Within ML-DFT (r2SCAN), Al9Zn2Sr in #191 is found to have a DOS at EF of 0.371 per eV per atom.

Within ML-DFT (r2SCAN), Ba20Fe3Si15Pd2 in #25 is found to have a DOS at EF of 0.312 per eV per atom.

Y2MnC2 in Pnma was studied in ML-DFT (r2SCAN), where its DOS at EF equals 0.331 per eV per atom.

Within ML-r2SCAN+rVV10, CdInTe2 in R-3m is found to have a DOS at EF of 0.301 per eV per atom.

CaAgLiIn in F-43m was studied in ML-DFT (r2SCAN), where its DOS at EF equals 0.469 per eV per atom.

Within ML-DFT (r2SCAN), Zr3Ti4ScN8 in #166 is found to have a DOS at EF of 0.400 per eV per atom.

Cu2Mg3Y4P3 in #166 was studied in ML-DFT (r2SCAN), where its DOS at EF equals 0.385 per eV per atom.

AlPtPdNi in #216 was studied in ML-DFT (r2SCAN), where its DOS at EF equals 0.560 per eV per atom.

Within ML-DFT (r2SCAN), Au2BaCa3 in #26 is found to have a DOS at EF of 0.78 per eV per atom.

Within ML-DFT (r2SCAN), Au2PtSc4 in #166 is found to have a DOS at EF of 0.620 per eV per atom.

Ra3LaPd4 in P21/m was studied in ML-DFT (r2SCAN), where its DOS at EF equals 0.482 per eV per atom.

Within ML-DFT (r2SCAN), InNiCoPt in #216 is found to have a DOS at EF of 0.463 per eV per atom.

Within ML-DFT (r2SCAN), Au3Pt36Ni8Zn in #123 is found to have a DOS at EF of 1.09 per eV per atom.

Ir2SrSb2 in #129 was studied in ML-DFT (r2SCAN), where its DOS at EF equals 0.458 per eV per atom.

CaHfCo2Cu2P4 in Cmcm was studied in ML-DFT (r2SCAN), where its DOS at EF equals 0.315 per eV per atom.

Within ML-DFT (r2SCAN), Y3Sr7N2 in #65 is found to have a DOS at EF of 0.588 per eV per atom.